Surrogate-model predictions

At the estimated r2SCAN+rVV10 level, ThN(100) on a NdCd(110) substrate shows a work of separation W_sep of 1.8 J m-2. According to estimated r2SCAN+rVV10, FeNi3(100) on a NiAs(10-11) substrate has a work of separation W_sep of 3.72 J m-2. According to estimated r2SCAN+rVV10, Mg(0001) on a Fe4N(110) substrate has a work of separation W_sep of 1.99 J m-2. According to estimated r2SCAN+rVV10, Mo3Te4(10-11) on a MnGa(001) substrate has a work of separation W_sep of 1.79 J m-2. At the estimated r2SCAN+rVV10 level, TiSi2(010) (Cmcm) on a BaNiF6(10-10) substrate (remark: this method failed a lab check: work of separation) shows a work of separation W_sep of 3.44 J m-2. At the estimated r2SCAN+rVV10 level, YB2(10-10) on a Sb(0001) substrate shows a work of separation W_sep of 2.15 J m-2. At the estimated r2SCAN+rVV10 level, B13C2(0001) on a Nb2O5(100) substrate (remark: this method failed a lab check: work of separation) shows a work of separation W_sep of 3.01 J m-2. According to estimated r2SCAN+rVV10, Hf3Te2(001) on a TiGa3(001) substrate has a work of separation W_sep of 1.34 J m-2. At the estimated r2SCAN+rVV10 level, I-42d CuGaS2(103) on Pnnm FeAs2(010) shows a work of separation W_sep of 1.02 J m-2. According to estimated r2SCAN+rVV10, triclinic HfZrO4(001) [baddeleyite (001)] on an Y3TaO7(010) substrate has a work of separation W_sep of 1.75 J m-2. At the estimated r2SCAN+rVV10 level, Fe(110) on a tetragonal BaTiO3(100) substrate (remark: this method failed a lab check: work of separation) shows a work of separation W_sep of 2.13 J m-2. At the estimated r2SCAN+rVV10 level, PbTi3O7(100) on a NdN(100) substrate shows a work of separation W_sep of 1.21 J m-2. According to estimated r2SCAN+rVV10, Hf3AlN(010) on a Ca2Ge(100) substrate (remark: this method failed a lab check: work of separation) has a work of separation W_sep of 1.85 J m-2. At the estimated r2SCAN+rVV10 level, Pt2Si3(0001) on a NiTe2(0001) substrate shows a work of separation W_sep of 1.62 J m-2. At the estimated r2SCAN+rVV10 level, CuSe2(101) on a VB(010) substrate shows a work of separation W_sep of 3.88 J m-2. According to estimated r2SCAN+rVV10, PdHg(101) on a Ru(10-10) substrate has a work of separation W_sep of 3.09 J m-2. According to estimated r2SCAN+rVV10, Co2AlSi2(0001) on a ThRh3(111) substrate has a work of separation W_sep of 3.73 J m-2. According to estimated r2SCAN+rVV10, FePt(001) on a CoSi(110) substrate has a work of separation W_sep of 4.03 J m-2. At the estimated r2SCAN+rVV10 level, CaCrO4(100) on a ZnCl2(100) substrate shows a work of separation W_sep of 0.71 J m-2. At the estimated r2SCAN+rVV10 level, PtSi(101) on a Ga(001) substrate shows a work of separation W_sep of 2.06 J m-2. According to estimated r2SCAN+rVV10, Cmcm Pd3Te2(010) on Pnma ZrGe(110) has a work of separation W_sep of 2.23 J m-2. At the estimated r2SCAN+rVV10 level, RbTmO2(0001) on a CaGe2O5(10-1) substrate shows a work of separation W_sep of 0.46 J m-2. According to estimated r2SCAN+rVV10, GdNbO4(110) on a KO(110) substrate has a work of separation W_sep of 1.34 J m-2. At the estimated r2SCAN+rVV10 level, ZrSi2(001) on an AgGaTe2(110) substrate (remark: this method failed a lab check: work of separation) shows a work of separation W_sep of 1.14 J m-2.